Surrogate-model predictions

At the ML-estimated r2SCAN+rVV10 level, LuRh<sub>2</sub>(110) covered by Mn<sub>5</sub>Ge<sub>3</sub>(10-10) shows a work of separation per unit area of 3.72 J/m².
According to ML-estimated r2SCAN+rVV10, Nb<sub>2</sub>Se<sub>9</sub>(001) covered by CoGe(110) (remark: this method failed a lab check: work of separation) has a work of separation per unit area of 1.25 J/m².
At the ML-estimated r2SCAN+rVV10 level, Pt<sub>3</sub>Sn(111) on a Nb-terminated Nb<sub>2</sub>AlC(0001) substrate (remark: this method has passed no lab check, and failed one on pairs that react) shows an interface separation energy of 4.86 J/m².
At the ML-estimated r2SCAN+rVV10 level, V(110) covered by NbSe<sub>3</sub>(10-1) shows a work of separation per unit area of 2.56 J/m².
According to ML-estimated r2SCAN+rVV10, P6322 Ni3N(11-21) on Pnma InSbS3(001) (remark: this method failed a lab check: work of separation) has a work of separation per unit area of 1.6 J/m².
According to ML-estimated r2SCAN+rVV10, Fm-3m Al(100) on Pm-3m ScPt3(110) has a work of separation per unit area of 4.91 J/m².
At the ML-estimated r2SCAN+rVV10 level, RuAs<sub>2</sub>(001) covered by Co<sub>2</sub>FeAl(110) (remark: this method failed a lab check: work of separation) shows a work of separation per unit area of 3.36 J/m².
At the ML-estimated r2SCAN+rVV10 level, Li<sub>2</sub>PdO<sub>2</sub>(001) covered by Re(0001) (remark: this method failed a lab check: work of separation) shows a work of separation per unit area of 1.06 J/m².
At the ML-estimated r2SCAN+rVV10 level, Pm-3m HfIr3(110) on Cmcm ZrSi(111) shows a work of separation per unit area of 4.55 J/m².
According to ML-estimated r2SCAN+rVV10, Cmcm CrB(010) on Pm-3m SrTiO3(110) (remark: this method failed a lab check: work of separation) has a work of separation per unit area of 1.87 J/m².
At the ML-estimated r2SCAN+rVV10 level, SiS<sub>2</sub>(110) covered by IrGe(001) (remark: this method failed a lab check: work of separation) shows a work of separation per unit area of 0.43 J/m².
At the ML-estimated r2SCAN+rVV10 level, Fm-3m Li2Te(111) on Fm-3m Rb2SnCl6(111) shows a work of separation per unit area of 0.25 J/m².
According to ML-estimated r2SCAN+rVV10, R-3c LaCuO3(11-20) on Ibam Ti6Ge5(010) has a work of separation per unit area of 5.06 J/m².
At the ML-estimated r2SCAN+rVV10 level, PtSi(100) covered by TaN(10-10) (P-6m2) shows a work of separation per unit area of 1.9 J/m².
According to ML-estimated r2SCAN+rVV10, Ti<sub>3</sub>AlC(111) covered by NbSb<sub>2</sub>(001) has a work of separation per unit area of 3.65 J/m².
According to ML-estimated r2SCAN+rVV10, VH<sub>2</sub>(111) covered by Cs(110) has a work of separation per unit area of 0.63 J/m².
At the ML-estimated r2SCAN+rVV10 level, P6/mmm YCu5(10-10) on R-3c AlF3(0001) (remark: this method failed a lab check: work of separation) shows a work of separation per unit area of 1.55 J/m².
According to ML-estimated r2SCAN+rVV10, SnO(001) covered by Cu<sub>3</sub>Au(111) (remark: this method failed a lab check: work of separation) has a work of separation per unit area of 1.22 J/m².
At the ML-estimated r2SCAN+rVV10 level, Mo<sub>3</sub>Si(110) covered by SiTe<sub>2</sub>(0001) shows a work of separation per unit area of 3.11 J/m².
According to ML-estimated r2SCAN+rVV10, Fd-3m LuRh2(110) on Fm-3m TbTe(100) has a work of separation per unit area of 2.19 J/m².
At the ML-estimated r2SCAN+rVV10 level, Pnnm CaBr2(110) on Immm Rb2PtS2(013) shows a work of separation per unit area of 0.65 J/m².
At the ML-estimated r2SCAN+rVV10 level, I41/amd In2S3(001) on Pm-3m Rb3AuO(100) shows a work of separation per unit area of 0.79 J/m².
According to ML-estimated r2SCAN+rVV10, Im-3m Ir3Ge7(100) on P63/mmc NbSe2(0001) has a work of separation per unit area of 0.99 J/m².
At the ML-estimated r2SCAN+rVV10 level, Cd(10-10) covered by MgAu(100) shows a work of separation per unit area of 1.69 J/m².
According to ML-estimated r2SCAN+rVV10, Fe<sub>2</sub>O<sub>3</sub>(0001) covered by LaH<sub>2</sub>(111) (remark: this method failed a lab check: work of separation) has a work of separation per unit area of 2.27 J/m².
At the ML-estimated r2SCAN+rVV10 level, YGe(111) covered by Zr<sub>3</sub>AlN(001) shows a work of separation per unit area of 2.36 J/m².
According to ML-estimated r2SCAN+rVV10, Fm-3m CaS(100) on P-43m Cu3VSe4(100) has a work of separation per unit area of 0.84 J/m².
According to ML-estimated r2SCAN+rVV10, PdS(110) covered by TiSb<sub>2</sub>(101) (remark: this method failed a lab check: work of separation) has a work of separation per unit area of 1.55 J/m².
At the ML-estimated r2SCAN+rVV10 level, Fddd SrN6(011) on Pnma LaYO3(100) shows a work of separation per unit area of 1 J/m².
At the ML-estimated r2SCAN+rVV10 level, Li<sub>2</sub>S(111) covered by IrSi(011) (remark: this method failed a lab check: work of separation) shows a work of separation per unit area of 0.98 J/m².
According to ML-estimated r2SCAN+rVV10, Pm-3m ZrRu(100) on Cmcm Pd3S(001) has a work of separation per unit area of 4.64 J/m².
According to ML-estimated r2SCAN+rVV10, TiPtSn(100) covered by NiB(010) (remark: this method failed a lab check: work of separation) has a work of separation per unit area of 2.36 J/m².